Estimated by a model fitted to DFT

- diamond-cubic Ge in Fd-3m, P on Ge's site next to interstitial Na: ML-predicted HSE06 binding energy of the complex (neutral defects, > 0 is attractive) 0.09 eV